Estimates for ideal, clean interfaces

P4/mcc NbTe4(100) on P63/mmc MnSb(10-10)
functional: ML-r2SCAN+rVV10
ideal work of separation (W_sep): 0.7 J m-2

HoRh(110)/SiS2(100) junction
functional: ML-r2SCAN+rVV10
remark: this method failed a lab check: work of separation
ideal work of separation (W_sep): 1.2 J m-2

Pm-3m LuMg(111) on Pmmn Cu3Sn(100)
functional: ML-r2SCAN+rVV10
ideal work of separation (W_sep): 2.5 J m-2

PdAs2(111)/NbSi2(0001) junction
functional: ML-r2SCAN+rVV10
ideal work of separation (W_sep): 2.8 J m-2

Nb(110)/ZnSnSb2(101) junction
functional: ML-r2SCAN+rVV10
remark: this method failed a lab check: work of separation
ideal work of separation (W_sep): 2.3 J m-2

Fe2B(001)/AuSn(0001) junction
functional: ML-r2SCAN+rVV10
ideal work of separation (W_sep): 2.7 J m-2

InN(11-20)/TiNiSn(100) junction
functional: ML-r2SCAN+rVV10
ideal work of separation (W_sep): 3 J m-2

cubic ZnS(111)B/NaTmS2(0001) junction
functional: ML-r2SCAN+rVV10
ideal work of separation (W_sep): 0.8 J m-2

YGa2(11-20)/MgF2(110) junction
functional: ML-r2SCAN+rVV10
remark: this method failed a lab check: work of separation
ideal work of separation (W_sep): 0.6 J m-2

Er(0001)/MnTe(10-12) junction
functional: ML-r2SCAN+rVV10
remark: this method failed a lab check: work of separation
ideal work of separation (W_sep): 1.9 J m-2

HoS(100)/NdGa2(10-12) junction
functional: ML-r2SCAN+rVV10
ideal work of separation (W_sep): 1.4 J m-2

HfSiO4(100)/AlSb(110) junction
functional: ML-r2SCAN+rVV10
ideal work of separation (W_sep): 1.2 J m-2